# Values estimated by a neural network (not simulated directly)

ML-DFT-r2SCAN gives Sc7Be2Cr2C8 (I4122) a modulus of rigidity (G) of 111 GPa. ML-DFT-r2SCAN predicts that Th2AlGaSi2 (P-4m2) has a modulus of rigidity (G) of 49 GPa. ML-r²SCAN+rVV10 gives Mg4O3S (Pm-3m) a modulus of rigidity (G) of 105 GPa. ML-DFT-r2SCAN predicts that BaY3Mg4Zn8Ga8 (P-3m1) has a modulus of rigidity (G) of 47 GPa. ML-DFT-r2SCAN predicts that TiNb2AlSi5 (Cmcm) has a modulus of rigidity (G) of 129 GPa. ML-DFT-r2SCAN predicts that Ti2Rh5Ir (Amm2) has a modulus of rigidity (G) of 135 GPa. ML-r²SCAN+rVV10 predicts that Pb4Sn3 (R-3m) has a modulus of rigidity (G) of 16 GPa. ML-r²SCAN+rVV10 gives C8H24Cl2N2O (C2/c) a modulus of rigidity (G) of 6 GPa. ML-DFT-r2SCAN gives Ca2CoGa2 (C2/m) a modulus of rigidity (G) of 27 GPa. ML-DFT-r2SCAN gives Mn2Ir4Sn3 (Cmce) a modulus of rigidity (G) of 61 GPa. ML-DFT-r2SCAN gives KTa(AlO3)2 (Pa-3) a modulus of rigidity (G) of 66 GPa. ML-DFT-r2SCAN predicts that ordered Hf0.5Zr0.5Al3 (P2_1/m) has a modulus of rigidity (G) of 82 GPa. ML-DFT-r2SCAN gives YPd2Si (Cmcm) a modulus of rigidity (G) of 53 GPa. ML-DFT-r2SCAN gives NbCr2P (Cmcm) a modulus of rigidity (G) of 111 GPa. ML-r²SCAN+rVV10 gives Na2MgBr4 (Cmmm) a modulus of rigidity (G) of 12 GPa. ML-DFT-r2SCAN predicts that ReMn2GeC (Cmcm) has a modulus of rigidity (G) of 81 GPa. ML-DFT-r2SCAN gives ordered NbSe0.25S0.75 (P-6m2) a modulus of rigidity (G) of 98 GPa. ML-r²SCAN+rVV10 predicts that SrH2P2O7 (P-1) has a modulus of rigidity (G) of 26 GPa. ML-r²SCAN+D4 predicts that CaSn2Te2Se (Cmc21) has a modulus of rigidity (G) of 14 GPa. ML-r²SCAN+rVV10 gives C14H13N3O8 (P-1) a modulus of rigidity (G) of 7 GPa. ML-DFT-r2SCAN predicts that Al2GaAs3 (Imm2) has a modulus of rigidity (G) of 45 GPa. ML-DFT-r2SCAN predicts that Ti4RhRu5 (P4/mmm) has a modulus of rigidity (G) of 107 GPa. ML-DFT-r2SCAN gives Hf2NiAl3 (R-3m) a modulus of rigidity (G) of 100 GPa. ML-DFT-r2SCAN gives ScAuZnO (F-43m) a modulus of rigidity (G) of 24 GPa.